triclinic Ti2ZnFeB4S6O6 (P-1) was studied in ML-r2SCAN+U, with HSE06's ε∞, where its static εr equals 9.3.
Within ML-r2SCAN+rVV10 with HSE06 band edges, Fm-3m Al(110) on Cmce LaOS(110) (remark: this method failed a lab check) is found to have an electron injection barrier of 1.38 eV.
Ca2RhGa7 (P-4m2) was studied in ML-r2SCAN, where its bulk modulus B0 equals 73 GPa.
Within ML-r2SCAN, monoclinic Ca9HfMg3Ga2Ir5 (P2_1/m) is found to have a heat of formation of -0.45 eV atom⁻¹.
Within ML-r2SCAN, Pd2Zn11 (I-43m) is found to have a plasma energy of 5.27 eV.
Pb(111) in contact with LaPO4(010) (monazite type) was studied in ML-r2SCAN+rVV10 with HSE06 band edges, where its electron injection barrier equals 3.36 eV.
the (100) tetragonal ZnGa surface (P4/mmm) was studied in ML-PBEsol, where its electron work function equals 4.26 eV.
Within ML-r2SCAN and r2SCAN+rVV10, As2S11 (P1) is found to have a static εr of 5.71.
Within ML-r2SCAN, Fe54Ni18W28 amorphous alloy (remark: a learned potential made the glass) is found to have a material density of 12.03 g cm⁻³.
A neutral vacant O site in orthorhombic Rb5DyO4 (Pbca) (O-rich conditions) was studied in ML-r2SCAN, where its energy of formation equals 5.11 eV.
Within ML-r2SCAN, monoclinic GaRhTe4 (P2_1/c) is found to have an estimated band gap Eg of 0.00 eV.
Within ML-G0W0 with spin-orbit coupling, HgGe4ZnTe2Se4 (C2) is found to have an estimated band gap Eg of 1.11 eV.
Within ML-HSE06, W on the Sb site in cubic Pa3Rh3Sb4 (I-43d) (remark: further charges may be stable) is found to have a (0/+) charge transition level above the VBM of 0.38 eV.
tetragonal TlAlS2 (I-42d) was studied in ML-r2SCAN, where its estimated band gap Eg equals 2.77 eV.
rhombohedral Sn15SiS32 (R-3m) was studied in ML-r2SCAN, where its hole effective mass mp* equals 1.52 m_e.
monoclinic Hf6Ti2MnCu8Pt3O32 (C2/m) was studied in ML-r2SCAN+U+rVV10, where its estimated band gap Eg equals 1.08 eV.
monoclinic Ti8BN9 (Cm) was studied in ML-r2SCAN, where its modulus of elasticity in shear equals 203 GPa.
Within ML-r2SCAN, monoclinic Hf3ZrTi4N5 (C2/m) is found to have a ρ(300 K) of 38.0 micro-ohm cm.
TaB on β-Ga2O3(001) was studied in ML-r2SCAN, where its interfacial energy γ equals 1.51 J/m^2.
Within ML-r2SCAN+rVV10, the (011) surface of Lu2ScH3S6 (P21/m) is found to have an ionization potential of 6.11 eV.
Within ML-r2SCAN, tetragonal MgPb2BrF5 (P4/nmm) is found to have a CBM effective mass of 0.47 m_e.
a-Si0.97Ta0.03O1.567N0.299 was studied in an ML model of a learned potential, where its mass density ρm equals 2.56 g cm⁻³.
Al on the Li site in orthorhombic CsLiThO3 (Cmcm) was studied in ML-HSE06 (remark: further charges may be stable), where its (-/0) charge transition level above the VBM equals 5.07 eV.
Within ML-r2SCAN+rVV10, the (213) surface of BeZn2P2 (I-42d) is found to have an ionization potential of 4.92 eV.
β-(AlxGa1−x)2O3 (x = 0.625)/β-Al1.5In0.25Ga0.25O3 on a (−201) β-Al1.25In0.5Ga0.25O3 substrate was studied in an ML model of a dielectric-dependent hybrid with spin–orbit coupling (remark: this method failed a lab check), where its VBO (β-Al1.25Ga0.75O3 − β-Al1.5In0.25Ga0.25O3) equals -0.06 eV.
P6_3/mmc Os(0001)/P-4m2 Ga2AsP(100) [zincblende (110)] was studied in ML-r2SCAN+rVV10 (remark: this method failed a lab check), where its ideal work of separation (W_sep) equals 3.04 J/m^2.
the (001) monoclinic Cr2GeSe4 surface (Cm) was studied in ML-r2SCAN, where its surface energy per unit area equals 0.17 J/m^2.
Within ML-r2SCAN with HSE06 band edges, an interstitial Li atom in monoclinic lanthanum tetraphosphate (La2P4O13) (C2/c) (Δμ at the growth limit of lowest defect ΔHf) (remark: further charges may be stable) is found to have a formation energy with the Fermi level at midgap of 0.42 eV.
Within ML-r2SCAN+rVV10 with HSE06 band edges, Pnma NiGe(101) on Fm-3m KH(110) (remark: this method failed a lab check) is found to have an electron injection barrier of 1.28 eV.
Within ML-r2SCAN+rVV10, orthorhombic In2GaCu3Ge3P9 (Fmm2) is found to have a heat of formation of -0.17 eV atom⁻¹.
Within ML-r2SCAN, the (001) triclinic Ba3Fe16BPt16Rh4 surface (P1) is found to have a surface energy per unit area of 0.98 J/m^2.
monoclinic CoCl2·2H2O (C2/m) was studied in ML-r2SCAN+U, where its CBM effective mass equals 23.2 m_e.